Surrogate-model predictions

Within estimated HSE06, Ni on Si's site next to a vacancy of Hf in HfSiO4 (I41/amd) (remark: shallow levels aren't counted) is found to have a charge-state transition level (-5/-6) referenced to the VBM of 4 eV. A Te–Mn defect pair (Te_{O}–Mn_{i}) in cubic scandium oxide (Ia-3) was studied in ML-predicted HSE06, where its Eb for Te_{O}^{+2} + Mn_{i}^{+4} -> (Te_{O}–Mn_{i})^{+6} (positive = bound) equals -1.22 eV. Within ML-estimated HSE06, an As–Cd defect pair (AsSi–CdSi) in α-quartz silica (P3221) (remark: shallow levels aren't counted) is found to have a charge-state transition level (0/-1) referenced to the VBM of 2 eV. C on Si's site next to C on Si's site in β-Si3N4 (P63/m) was studied in ML-HSE06, where its Eb for C_{Si}^{+1} + C_{Si}^{+1} -> (C_{Si}–C_{Si})^{+2} (positive = bound) equals 0.97 eV.